crystal	method	interfacial energy [J m-2]
AlGaN$_{2}$(000-1) contacted by Y$_{2}$In	ML-r²SCAN	-0.13
AlGaN$_{2}$(0001) contacted by CoGa$_{3}$	ML-r²SCAN	1.35
GaP(110) contacted by PtSn	ML-r²SCAN	0.88
ZrSi on Ge(110)	ML-r²SCAN	0.76